Calculated results with some random noise added

formula & space group & case & functional & remark & result \\
\hline
2H-MoS2 & P63/mmc & Cl substituting for S as a nearest neighbour of the V_Mo defect & approximate HSE06 & - & reaction energy gain for Cl_S(+1) + v_Mo(-1) → Cl_S–v_Mo(0) 1.6 eV \\
rutile TiO2 & - & substitutional Nb on the Ti sublattice next to a H interstitial & approximate HSE06 & sensitive to the host's soft mode & binding energy (positive if they attract) (Nb_Ti(0) + H_i(0) → Nb_Ti–H_i(0)) 0.09 eV \\
3C-SiC & - & nearest-neighbor pair of a missing carbon atom and a N_C substitution & approximate HSE06 & - & binding energy (positive if they attract) (Fermi level at the valence band's top) -0.88 eV \\
hafnon, HfSiO4 & - & first-neighbour pair formed by N substituting for O and F at a site normally held by O & approximate HSE06 & - & binding energy (positive if they attract) (F_O(+1) + N_O(+2) → F_O–N_O(+3)) -0.43 eV \\
wurtzite GaN & - & C_N-Li_Ga pair & approximate HSE06 & C_N–Li_Ga can rearrange into a lower defect & binding energy of the -2 complex 0.55 eV \\
α-Al2O3 & - & Cl occupying one O site as a nearest neighbour of Zr on the Al sublattice & approximate HSE06 & Cl_O–Zr_Al(-1) has rearranged away from the named sites; the host may rearrange around Cl_O–Zr_Al(-1) & transition level above valence band (0/-1) 7.12 eV \\
beta-Ga2O3 & C2/m & nearest-neighbor pair of S replacing an O atom and Hf substituting for Ga & approximate HSE06 & Hf_Ga–S_O(+5) may not be converged; the host may rearrange around Hf_Ga–S_O(+5); S_O(+4) may not be converged; the host may rearrange around S_O(+4) & binding energy at E_F = the host's own trapped hole's level -1.67 eV \\
diamond cubic Si & Fd-3m & Al on the Si sublattice with the V_Si defect as its nearest neighbour & approximate HSE06 & - & (0/-1) level measured from the valence band maximum 0.83 eV \\
zircon-type ZrSiO4 & - & Y on the Zr site beside an Al atom occupying a Si site & approximate HSE06 & - & binding energy (positive if they attract) (Fermi level at mid-gap) 0.02 eV \\
tetragonal rutile SnO2 & - & Nb replacing a Sn atom paired with the Sn vacancy & approximate HSE06 & Nb_Sn–v_Sn can rearrange into a lower defect & E_C − ε(-2/-3) 0.31 eV \\
HfZrO4 & Pc & Al on Hf's site next to W on Hf's site, an ordered alloy & approximate HSE06 & some electrons of Al_Hf–W_Hf(-5) may be the host's own; Al_Hf–W_Hf(-5) may not be converged; some electrons of W_Hf(-4) may be the host's own & association energy for Al_Hf(-1) + W_Hf(-4) → Al_Hf–W_Hf(-5) -0.01 eV \\
bulk 2H-WSe2 & - & Mo in place of one W atom next to N substituting for Se & approximate HSE06 & at or just beyond a band edge in HSE06 & transition level above valence band (+1/0) 0.3 eV \\
cubic Y2O3 & Ia-3 & extra O atom between lattice sites as a nearest neighbour of O at an interstitial site & approximate HSE06 & - & binding energy of the complex formed via O_i(0) + O_i(0) → O_i–O_i(0) -0.12 eV \\
polar orthorhombic HfO2 & - & V_Hf-H_i pair & approximate HSE06 & the host may rearrange around v_Hf–H_i(0); v_Hf(0) can rearrange into a lower defect; the host may rearrange around v_Hf(0); v_Hf can rearrange into a lower defect & charge-neutral pair binding energy 6.14 eV \\
TiN & - & C(i), rock-salt & approximate r2SCAN & - & activation energy for migration (in all three dimensions) 1.55 eV \\
cubic Sc2O3 & Ia-3 & vacancy of Sc next to interstitial H & approximate HSE06 & the host may rearrange around v_Sc–H_i(+2); the host may rearrange around v_Sc–H_i(+1) & E(+2/+1) − E_VBM 0.73 eV \\